Crystal	Space group	System	Theory	Remark	Result
amorphous Ba/In-doped Ga2O3 (13 cation % Ba and 7 cation % In)	-	-	ML-r2SCAN+rVV10	a learned potential made the glass	formation energy -2.1 eV per atom
NaLaTe2	R-3m	-	ML-r2SCAN	-	low-frequency dielectric constant 14
ZrAs/ZnO(000-1) contact	-	-	ML-r2SCAN with HSE06 band edges	this method failed a lab check	φ_Bn 0.1 eV
Zr3Sc5Nb2N10	P4/nmm	(110) surface	ML-r2SCAN	-	electron work function 2.3 eV
Bi2Te3 monolayer supported on NiTe2	-	-	ML-r2SCAN+rVV10	-	unrelaxed W_sep 0.3 J m⁻²
bilayer AlGeTe3	-	-	ML-r2SCAN+rVV10	this method failed a lab check	W_sep 0.25 J m⁻²
amorphous Zr-Ta-Ti-O (cation ratio Zr:Ta:Ti = 46:29:25)	-	-	ML-r2SCAN+rVV10	a learned potential made the glass	formation energy -3.4 eV per atom
MgPo	Pnma	-	ML-r2SCAN+rVV10	-	hole effective mass m_p* 0.6 m₀